According to ML-HSE, the point defect N_{S} in Bi2OS2 (space group P4/nmm, #129) (remark: further charges may be stable) has a (+/0) level relative to the valence band maximum of 0.17 eV.